Estimates, from a fitted model

Columns: ML-estimated unit-cell parameter a [Å]; ML-estimated formation enthalpy [eV/atom]; ML-estimated volume per atom [Å³]; ML-estimated compression modulus [GPa]; ML-estimated modulus of rigidity [gigapascals]
Ba3TaCoO7 (I4/mmm) 5.412 -2.9 15.05 111 53
PbAuSF (P4/nmm, no. 129) 4.382 -1.0 19.46 57 17.8
Nb$_9$Pb$_{12}$Cl$_{29}$O$_{20}$ (I4/m, no. 87) 7.93 -1.8 21.0 32.0 16.5
Hg$_{3.96}$Zn$_{0.04}$CdGaInTe$_8$ (F$\bar{4}$3m, no. 216) 8.83 -0.30 32.6 35.4 14.3
YGe2Ga2 (P-3m1) 4.169 -0.48 20.4 77 34.7
Ga$_2$GeSe (I$\bar{4}$2d, no. 122) 5.747 -0.37 23.6 64 32.5
Ru$_{0.5}$Sc$_{4.5}$Si$_3$ (P6$_3$/mcm, no. 193) 8.57 -0.9 18.76 100 64
Lu$_3$FeSO$_9$ (P3, no. 143) 8.61 -2.9 12.35 138 53
K$_5$HfC$_8$N$_8$ (I$\bar{4}$, no. 82) 9.87 -0.35 20.2 15.7 6.5
NiS$_{1.98}$Se$_{0.02}$ (Pa$\bar{3}$, no. 205) 5.987 -0.42 15.36 91 58
Fe$_3$Ti$_9$As (P6$_3$/mmc, no. 194) 6.95 -0.34 15.27 135 66
Mn$_3$MgH$_6$O$_{10}$ (R$\bar{3}$, no. 148) 7.26 -1.6 8.34 82 54
LiGdEuH$_2$O$_2$ (I4/mmm, no. 139) 3.739 -2.1 12.58 69 46.0
SmSi2Ir10 (P4/nmm) 8.23 -0.45 15.11 292 116
LaY$_2$BrO$_4$ (P4/mmm, no. 123) 3.913 -3.7 17.37 77 39.8
Nb$_{0.85}$Co$_{0.95}$Cu$_{0.05}$Sb (F$\bar{4}$3m, no. 216) 6.70 -0.33 17.55 149 70